Estimates for ideal, clean interfaces

compound & theory & remark & result \\
\hline
Fm-3m ZrB12(110) on Cmcm TiSi2(010) & ML-predicted r2SCAN+rVV10 & - & ideal work of separation (W_sep) 3.93 J m⁻² \\
RuAs2(101) grown on CuCrO2(1-102) & ML-predicted r2SCAN+rVV10 & - & ideal work of separation (W_sep) 1.31 J m⁻² \\
orthorhombic perovskite-type NaTaO3(010) covered by Zr(0001) & ML-predicted r2SCAN+rVV10 & this method failed a lab check: a work of adhesion's change between two substrates & separation work 1.39 J m⁻² \\
Pd3B(010) grown on ScNi2(111) & ML-predicted r2SCAN+rVV10 & - & ideal work of separation (W_sep) 3.68 J m⁻² \\
Pb(100) grown on Ta3Al2C(100) & ML-predicted r2SCAN+rVV10 & - & ideal work of separation (W_sep) 2.2 J m⁻² \\
Ir2Si(100) grown on BaMoO4(112) & ML-predicted r2SCAN+rVV10 & this method failed a lab check: work of separation & ideal work of separation (W_sep) 1.06 J m⁻² \\
calcite-type MgCO3(10−14) covered by Fe(110) & ML-predicted r2SCAN+rVV10 & this method failed a lab check: a work of adhesion's change between two substrates & separation work 0.64 J m⁻² \\
VB(010) grown on SrSe(100) & ML-predicted r2SCAN+rVV10 & this method failed a lab check: work of separation & ideal work of separation (W_sep) 1.31 J m⁻² \\
Lu2WO6(001) grown on InTaO4(110) & ML-predicted r2SCAN+rVV10 & - & ideal work of separation (W_sep) 2.66 J m⁻² \\
CuAu3(100) grown on AlP(100) & ML-predicted r2SCAN+rVV10 & this method failed a lab check: work of separation & ideal work of separation (W_sep) 2.52 J m⁻² \\
ScB12(111) grown on ThIr5(11-21) & ML-predicted r2SCAN+rVV10 & - & ideal work of separation (W_sep) 5.07 J m⁻² \\
orthorhombic SrZrO3(010) grown on Ga4GeO8(001) & ML-predicted r2SCAN+rVV10 & - & ideal work of separation (W_sep) 2.05 J m⁻² \\